Estimated by a model fitted to DFT

## monoclinic hafnium oxide, nearest-neighbor Si_Hf–Br_O pair
ML-estimated HSE06 results
association energy for (Br_O-Si_Hf)••••• from Br_O••• + Si_Hf• + h⁺ (> 0 is attractive): 1.27 eV